Estimates from a network trained on simulations (not calculations):

Compound  Symmetry  Method  net spin moment [Bohr magnetons per atom]
KAl2GeP  C2, no. 5  ML-r2SCAN+rVV10  0.000